Output of a DFT surrogate for possibly hypothetical materials (not simulated directly).

## amorphous 40Ta$_{2}$O$_{5}$-30Nb$_{2}$O$_{5}$-30Bi$_{2}$O$_{3}$ (mol%)
ML-r2SCAN+rVV10 results
remark: a learned potential made the glass
formation energy E$_{f}$: -2.59 eV/atom